# Estimates from a network trained on simulations for possibly hypothetical materials (not first-principles results)

| Formula | Symmetry | Case | Functional | Result |
|---|---|---|---|---|
| CuAsN2 | #122 | - | ML-DFT (r2SCAN) | mean lattice thermal conductivity with one isotope of each element at 300 K by the Boltzmann equation in r2SCAN 14.1 W/(m K) |
| GeFeS | #31 | temperature: 300 | ML-r²SCAN+rVV10 | mean lattice thermal conductivity with one isotope of each element at 300 K by the Boltzmann equation in r2SCAN 24.7 W/(m K) |
| Pb8Th3Te5O32 | #2 | - | ML-DFT (r2SCAN) | mean lattice thermal conductivity with one isotope of each element at 300 K by the Boltzmann equation in r2SCAN 1.64 W/(m K) |
| K3Ga3AgBS8 | #146 | temperature: 300 | ML-DFT (r2SCAN) | mean lattice thermal conductivity with one isotope of each element at 300 K by the Boltzmann equation in r2SCAN 0.45 W/(m K) |
| ordered Cs0.75Rb0.25Au | #229 | at 300 K | ML-DFT (r2SCAN) | isotopically pure lattice thermal conductivity 0.44 W/(m K) |
| Cs2RbAg2GaSe4 | #14 | temperature: 300 | ML-r²SCAN+rVV10 | mean lattice thermal conductivity with one isotope of each element at 300 K by the Boltzmann equation in r2SCAN 0.256 W/(m K) |
| ordered LuBr0.6Cl0.4O | #129 | temperature: 300 | ML-DFT (r2SCAN) | mean lattice thermal conductivity with one isotope of each element at 300 K by the Boltzmann equation in r2SCAN 2.63 W/(m K) |
| ordered Al0.75In0.25RhO3 | #148 | - | ML-DFT (r2SCAN) | mean lattice thermal conductivity with one isotope of each element at 300 K by the Boltzmann equation in r2SCAN 20.5 W/(m K) |
| As2P2Se6 | #14 | - | ML-r²SCAN+rVV10 | mean lattice thermal conductivity with one isotope of each element at 300 K by the Boltzmann equation in r2SCAN 1.74 W/(m K) |
| CuZnAlTe3 | #8 | - | ML-r²SCAN+rVV10 | mean lattice thermal conductivity with one isotope of each element at 300 K by the Boltzmann equation in r2SCAN 11.1 W/(m K) |
| CuSiF6 | #2 | at 300 K | ML-DFT (r2SCAN) | isotopically pure lattice thermal conductivity 5.0 W/(m K) |
| Ga2AlS4 | #164 | - | ML-r²SCAN+rVV10 | mean lattice thermal conductivity with one isotope of each element at 300 K by the Boltzmann equation in r2SCAN 16.0 W/(m K) |
| Ca3CoScO6 | #167 | at 300 K | ML-r²SCAN+U | isotopically pure lattice thermal conductivity 8.3 W/(m K) |
| ordered ZnSe0.25S0.75 | #215 | - | ML-DFT (r2SCAN) | mean lattice thermal conductivity with one isotope of each element at 300 K by the Boltzmann equation in r2SCAN 22.4 W/(m K) |
| CaBi6B2Te7O9 | #129 | at 300 K | ML-r²SCAN+rVV10 | isotopically pure lattice thermal conductivity 1.48 W/(m K) |
| Al9Cu3Bi2Te12 | #12 | - | ML-DFT (r2SCAN) | mean lattice thermal conductivity with one isotope of each element at 300 K by the Boltzmann equation in r2SCAN 3.01 W/(m K) |
| CaWO4 | Pbcn | at 300 K | ML-DFT (r2SCAN) | isotopically pure lattice thermal conductivity 2.74 W/(m K) |
| LiCuVO4 | Imma | at 300 K | ML-DFT (r2SCAN) | isotopically pure lattice thermal conductivity 5.2 W/(m K) |
| ordered BaNbIn0.5Ga0.5O5 | #1 | temperature: 300 | ML-DFT (r2SCAN) | mean lattice thermal conductivity with one isotope of each element at 300 K by the Boltzmann equation in r2SCAN 2.28 W/(m K) |
| Ba2YGaS5 | Cmc21 | at 300 K | ML-DFT (r2SCAN) | isotopically pure lattice thermal conductivity 2.39 W/(m K) |
| CaSiO3 | I4/mcm | - | ML-DFT (r2SCAN) | mean lattice thermal conductivity with one isotope of each element at 300 K by the Boltzmann equation in r2SCAN 12.9 W/(m K) |
| BaTe3O7 | P21/c | - | ML-DFT (r2SCAN) | mean lattice thermal conductivity with one isotope of each element at 300 K by the Boltzmann equation in r2SCAN 0.96 W/(m K) |
| Hg2TiSe4 | #82 | - | ML-r²SCAN+rVV10 | mean lattice thermal conductivity with one isotope of each element at 300 K by the Boltzmann equation in r2SCAN 0.77 W/(m K) |
| K4Pr2Re2TeSe3S7 | #1 | at 300 K | ML-DFT (r2SCAN) | isotopically pure lattice thermal conductivity 0.48 W/(m K) |
| SrCaSnTe3 | C2221 | temperature: 300 | ML-r²SCAN+rVV10 | mean lattice thermal conductivity with one isotope of each element at 300 K by the Boltzmann equation in r2SCAN 1.01 W/(m K) |
| Zn2CdS3 | #44 | temperature: 300 | ML-DFT (r2SCAN) | mean lattice thermal conductivity with one isotope of each element at 300 K by the Boltzmann equation in r2SCAN 14.1 W/(m K) |
| Gd2IrO5 | #62 | at 300 K | ML-DFT (r2SCAN) | isotopically pure lattice thermal conductivity 6.6 W/(m K) |
| CaHfP2O8 | #119 | at 300 K | ML-DFT (r2SCAN) | isotopically pure lattice thermal conductivity 10.7 W/(m K) |
| B3CoO6 | #10 | at 300 K | ML-DFT (r2SCAN) | isotopically pure lattice thermal conductivity 30.8 W/(m K) |
| Sc2Cd3Pb3F24 | #221 | at 300 K | ML-DFT (r2SCAN) | isotopically pure lattice thermal conductivity 1.39 W/(m K) |
| Ba2BeP2 | #72 | - | ML-DFT (r2SCAN) | mean lattice thermal conductivity with one isotope of each element at 300 K by the Boltzmann equation in r2SCAN 2.55 W/(m K) |
| RaY4Si5O17 | P21/m | - | ML-DFT (r2SCAN) | mean lattice thermal conductivity with one isotope of each element at 300 K by the Boltzmann equation in r2SCAN 2.23 W/(m K) |